# Surrogate-model predictions for possibly hypothetical materials

We ran an ML model of the study of a defect (r2SCAN, against HSE06's band edges, with one trapped carrier's self-interaction removed) on fluorine in an interstitial position in orthorhombic Ga10Si2O19 (space group Cmc21) (remark: further charges may be stable) and found that its ΔHf of the defect at EF = E_VBM + Eg/2 in its most favorable growth limit is 1.26 eV.
We ran ML-DFT-r2SCAN on tetragonal Ta5Cr3C (space group P4/mmm) and found that its rigidity modulus is 110 GPa.